Rough figures, taken from calculations and perturbed at random.

Evaluating the binding energy (positive if bound) for neutral defects for the magnesium-silicon pair (MgSi–SiN) in beta-silicon nitride with approximate HSE06 gives 6.16 eV.
Using approximate r²SCAN+rVV10 with HSE06 band edges, we find that the n-type Schottky barrier height for P63mc MoN(10-10) on C2/c Ba2ZnO3(001) (remark: this method failed a lab check: a barrier's change between two metals on one substrate) is 1.5 eV.
The approximate r²SCAN prediction for the E_mig along [1 0 1] of manganese interstitial migration in monoclinic zirconia (P2_1/c, q=+2, unpaired electrons: 3) (remark: If the spin changes on the way, to 5 unpaired electrons, the barrier in r2SCAN could be as low as 2.84 eV; If the spin changes on the way, to 5 unpaired electrons, the barrier in HSE06 could be as low as 2.46 eV) is 3.0 eV.
The value we adopt for the approximate r²SCAN (VASP, mesh ang: 24) average segregation energy per defect of the B-doped Co Σ3(111) grain boundary (interstitial site 1, 9-fold supercell) is about -0.1 eV.
The approximate r²SCAN result for the vacancy formation energy of migration of the Au_Cu–V_Cu pair in Cu (copper) is about 1.91 eV.
According to approximate PBE0, the (-1/0) thermodynamic transition level above the valence band edge for the boron-boron pair (BN–BN) in hexagonal boron nitride equals about 4.71 eV.
What does approximate HSE06 with spin–orbit coupling give for the electron barrier from Ge into Si of the Ge/Si interface grown on Si0.5Ge0.5(001)? about -0.79 eV.
[approximate r²SCAN] The impurity segregation energy (interface minus bulk Si0.5Ge0.5) for Pb in place of Ge or Si at the interface of Si0.5Ge0.5 on Ge(001) (1.55×10¹⁴ per cm²) (remark: the alloy is an ordered stand-in) is 0.0 eV.
Approximate r²SCAN | In migration by the vacancy mechanism in TaN (P-6m2, WC-type, on Ta's site, paired with a vacancy of Ta) | 3D migration energy E_m (upper bound) | about 4.43 eV
Checked the approximate HSE06 binding energy (positive if bound) for (Al_Si–V_Si)[-4] formed from Al_Si[-1] + V_Si[-3] for the aluminum-vacancy pair (AlSi–VSi) in 4H-silicon carbide (remark: Al_Si–v_Si(-4) may not be converged; Al_Si–v_Si can rearrange into a lower defect; v_Si can rearrange into a lower defect) and got about -0.66 eV.
For the E_mig along [0 0 1] for migration of the W_Ge–V_Ge pair in rutile germanium dioxide (P4_2/mnm, q=-2), the approximate HSE06 value is 5.0 eV.
With the approximate HSE06 functional, the binding energy (positive if bound) for (F_O–W_Hf)[0] formed from F_O[+1] + W_Hf[-1] for F on O's site next to W on Hf's site in HfZrO4 (Pc, an ordered alloy) works out to about 0.3 eV.
The short answer is that the approximate HSE06 barrier to long-range migration in three dimensions for H migration by the interstitial mechanism in ZnO (P63mc, wurtzite, charge +1) is 0.76 eV.
Property: electron barrier from β-Al0.75In0.25GaO3 into β-Al1.25Ga0.75O3; system: the β-AlxIn1−xGaO3 (x = 0.75)/β-(AlxGa1−x)2O3 (x = 0.625) interface grown on β-Al1.25Ga0.75O3(010); approximate dielectric-dependent hybrid with spin–orbit coupling value: 0.83 eV.
The approximate HSE06 number for the binding energy (positive if bound) for neutral defects of In on Ga's site next to Si on Ga's site in zinc-blende GaAs (F-43m) is about 0.05 eV.
